P42/mnm ZnSb2O6(100) on P3121 Te(10-10) by ML-r2SCAN+rVV10 -> interface dipole potential 1.45 eV